Output of a DFT surrogate for known or invented materials:

| compound | symmetry | functional | hole mass [m_e] |
|---|---|---|---|
| F$_3$InZn | No. 12 | ML-DFT-r2SCAN | 0.99 |
| Ga6Al7Sb13 | R3 | ML-r²SCAN+rVV10 | 0.36 |
| ClI$_6$In | No. 1 | ML-r²SCAN+rVV10 | 1.80 |
| K$_6$LuNdO$_{12}$Sb$_4$ | No. 14 | ML-DFT-r2SCAN | 2.01 |
| CaGeS$_2$ | No. 31 | ML-r²SCAN+rVV10 | 0.45 |
| Co2MnFeS4 | I-4 | ML-DFT-r2SCAN | 3.20 |
| C$_5$Mg$_2$N$_{10}$Ni$_3$ | No. 166 | ML-DFT-r2SCAN | 1.85 |
| BeLu$_2$Se$_4$ | No. 227 | ML-r²SCAN+rVV10 | 0.67 |
| Tl4SnGeTe3O3 | P1 | ML-r²SCAN+rVV10 | 0.66 |
| Ag$_2$Cd$_2$S$_{12}$TiZn$_3$ | No. 2 | ML-DFT-r2SCAN | 1.68 |
| Se$_5$Sr$_2$Y$_2$ | No. 2 | ML-DFT-r2SCAN | 0.86 |
| F$_6$LiY | No. 148 | ML-r²SCAN+U | 11.6 |